Estimates for ideal, clean interfaces

orthorhombic PtF4(010)/tetragonal PbClF(001) junction by ML-r2SCAN+rVV10 -> interfacial work of separation 0.27 J m⁻²
I-42d ZnSiAs2(110) on Cc Cu2SnS3(010) by ML-r2SCAN+rVV10 -> interfacial work of separation 1.65 J m⁻²
hexagonal Ti2AlC(0001)/rhombohedral RbErO2(0001) junction by ML-r2SCAN+rVV10 (remark: this method failed a lab check: work of separation) -> interfacial work of separation 0.34 J m⁻²
tetragonal SrNb4O6(001)/trigonal Ag2BaS2(10-11) junction by ML-r2SCAN+rVV10 (remark: this method failed a lab check: work of separation) -> interfacial work of separation 1.16 J m⁻²
Zr(0001)/Nb2C(01−12) (anti-CdI2 type) stack by ML-r2SCAN+rVV10 (remark: this method has passed no lab check, and failed one on pairs that react) -> interfacial work of separation 3.78 J m⁻²
monoclinic MoO2(010)/trigonal Ge2As2Te5(0001) junction by ML-r2SCAN+rVV10 (remark: this method failed a lab check: work of separation) -> interfacial work of separation 0.31 J m⁻²
Pm-3n V3Sb(110) on R-3m RbHoO2(10-14) by ML-r2SCAN+rVV10 (remark: this method failed a lab check: work of separation) -> interfacial work of separation 1.95 J m⁻²
P-3m1 NiTe2(0001) on Pm-3n Nb3Te(111) by ML-r2SCAN+rVV10 -> interfacial work of separation 2.53 J m⁻²
Ca(001)/VSi2(0001) (C40 type) stack by ML-r2SCAN+rVV10 (remark: this method has passed no lab check, and failed one on pairs that react) -> interfacial work of separation 1.92 J m⁻²
P63/mmc Hf2S(0001) on Pm-3m YZn(100) by ML-r2SCAN+rVV10 -> interfacial work of separation 3.22 J m⁻²
cubic LiZn(100)/tetragonal Hf2Si(001) junction by ML-r2SCAN+rVV10 -> interfacial work of separation 2.65 J m⁻²
Sc(0001)/KCl(110) (rock salt type) stack by ML-r2SCAN+rVV10 (remark: this method failed a lab check: a work of adhesion's change between two substrates) -> interfacial work of separation 0.72 J m⁻²
hexagonal SrPd5(0001)/ilmenite-type CaSnO3(01-12) junction by ML-r2SCAN+rVV10 (remark: this method failed a lab check: work of separation) -> interfacial work of separation 1.36 J m⁻²
cubic Ti2C(110)/hexagonal Cd(10-10) junction by ML-r2SCAN+rVV10 -> interfacial work of separation 3.35 J m⁻²
TaN(10-11) [P-6m2]/rhombohedral Ba2PCl(0001) junction by ML-r2SCAN+rVV10 (remark: this method failed a lab check: work of separation) -> interfacial work of separation 0.91 J m⁻²
cubic NdB6(111)/CsCl-type TmTl(111) junction by ML-r2SCAN+rVV10 -> interfacial work of separation 1.8 J m⁻²
P21/c Pd7Se2(001) on I-4 ZnGa2Se4(100) by ML-r2SCAN+rVV10 (remark: this method failed a lab check: work of separation) -> interfacial work of separation 1.18 J m⁻²
trigonal Ti6O(0001)/cubic PbS(100) junction by ML-r2SCAN+rVV10 (remark: this method failed a lab check: work of separation) -> interfacial work of separation 2.93 J m⁻²
tetragonal Ti5Se4(100)/rhombohedral AlF3(01-12) junction by ML-r2SCAN+rVV10 (remark: this method failed a lab check: work of separation) -> interfacial work of separation 0.57 J m⁻²
CsCl-type NdZn(110)/cubic LuRh2(100) junction by ML-r2SCAN+rVV10 -> interfacial work of separation 3.17 J m⁻²
I-4 Cu2ZnSnS4(100) on Fm-3m MgO(100) by ML-r2SCAN+rVV10 -> interfacial work of separation 0.23 J m⁻²
P4/mmm FeNi(101) on Pm-3m ZrRu(100) by ML-r2SCAN+rVV10 -> interfacial work of separation 4.13 J m⁻²
Cr(110) on Y-ended YB2(11−21) (aluminium diboride structure) by ML-r2SCAN+rVV10 (remark: this method has passed no lab check, and failed one on pairs that react) -> interfacial work of separation 2.36 J m⁻²
cubic BaNbO3(110)/cubic CdS(100) junction by ML-r2SCAN+rVV10 (remark: this method failed a lab check: work of separation) -> interfacial work of separation 1.61 J m⁻²
P63/mmc Co(10-10) on P6422 TaSi2(10-11) by ML-r2SCAN+rVV10 -> interfacial work of separation 4.26 J m⁻²
tetragonal TiAl(110)/rhombohedral Sr2NI(0001) junction by ML-r2SCAN+rVV10 (remark: this method failed a lab check: work of separation) -> interfacial work of separation 0.34 J m⁻²
orthorhombic MoO3(100)/rhombohedral Tl2O(0001) junction by ML-r2SCAN+rVV10 -> interfacial work of separation 0.3 J m⁻²
zircon-type TaBO4(100)/scheelite CaWO4(101) junction by ML-r2SCAN+rVV10 -> interfacial work of separation 0.83 J m⁻²
WC-type MoP(0001)/α-B6O(0001) junction by ML-r2SCAN+rVV10 (remark: this method failed a lab check: work of separation) -> interfacial work of separation 4.28 J m⁻²
trigonal Se(10-10)/monoclinic MgV2O6(001) junction by ML-r2SCAN+rVV10 -> interfacial work of separation 0.26 J m⁻²
hexagonal Sm(0001)/trigonal La2O3(0001) junction by ML-r2SCAN+rVV10 (remark: this method failed a lab check: work of separation) -> interfacial work of separation 1.24 J m⁻²
hexagonal PtSb(10-10)/L12 NbRh3(100) junction by ML-r2SCAN+rVV10 -> interfacial work of separation 2.84 J m⁻²